Approximate values from a learned model for materials that may not exist:

Calculations on the Mg_Ge–Ge_Mg double antisite in MgGe2O5 [Pbam] (charge: 0) with ML-r2SCAN yield an energy required to interchange two atoms on nearby lattice sites of 1.51 eV.
Calculations on the Mg_Si–Si_Mg double antisite in magnesium orthosilicate [Pnma] (charge: 0) with ML-r2SCAN yield an energy required to interchange two atoms on nearby lattice sites of 3.96 eV.
With ML-r2SCAN, we obtain for Sc and Fe on each other's sites in Fe3ScC [R-3m] (charge: 0) an energy required to interchange two atoms on nearby lattice sites of 2.25 eV.
With ML-r2SCAN, we obtain for Al and W on each other's sites in W5Al22 [Fdd2] (charge: 0) an energy required to interchange two atoms on nearby lattice sites of 1.56 eV.
With ML-r2SCAN, we obtain for the Lu_H–H_Lu double antisite in LuBa2H3O2 [Cccm] (charge: 0) an energy required to interchange two atoms on nearby lattice sites of 4.84 eV.
With ML-r2SCAN, we obtain for a single Zr ↔ V site swap in V8ZrHf3 [P3m1] (charge: 0) an energy required to interchange two atoms on nearby lattice sites of 0.61 eV.
With ML-r2SCAN, we obtain for a single V ↔ Ta site swap in V4Ta11 [P4_2/mnm] (charge: 0) an energy required to interchange two atoms on nearby lattice sites of -0.09 eV.
Calculations on a single Cs ↔ V site swap in VCsF3 [P6_3/mmc] (charge: 0) with ML-r2SCAN+U yield an energy required to interchange two atoms on nearby lattice sites of 4.54 eV.
Calculations on Sr and Au on each other's sites in Na9Sr24Au3N4 [Pc] (charge: 0) with ML-r2SCAN yield an energy required to interchange two atoms on nearby lattice sites of 1.42 eV.
Calculations on the Ba_Sr–Sr_Ba double antisite in Zr4Sr3BaO12 [P4/mmm] (charge: 0) with ML-r2SCAN yield an energy required to interchange two atoms on nearby lattice sites of -0.02 eV.
Calculations on Ni and Si on each other's sites in LaNi2Si [P63/mmc] (charge: 0) with ML-r2SCAN yield an energy required to interchange two atoms on nearby lattice sites of 1.61 eV.
With ML-r2SCAN, we obtain for the Ti_Te–Te_Ti double antisite in Ti3Te [Pm-3n] (charge: 0) an energy required to interchange two atoms on nearby lattice sites of 1.97 eV.
Calculations on the Sc_Sb–Sb_Sc double antisite in ScNaSb2O7 [C2] (charge: 0) with ML-r2SCAN yield an energy required to interchange two atoms on nearby lattice sites of 1.35 eV.
Calculations on the Te_Cd–Cd_Te double antisite in cadmium telluride [P6_3mc] (charge: 0) with ML-r2SCAN+rVV10 yield an energy required to interchange two atoms on nearby lattice sites of 4.25 eV.
Calculations on Nb and Zr on each other's sites in Zr4Nb2N [Fd-3m] (charge: 0) with ML-r2SCAN yield an energy required to interchange two atoms on nearby lattice sites of 0.69 eV.
With ML-r2SCAN+rVV10, we obtain for the Pb_Zr–Zr_Pb double antisite in ZrPbK2Te4 [P2/m] (charge: 0) an energy required to interchange two atoms on nearby lattice sites of 0.42 eV.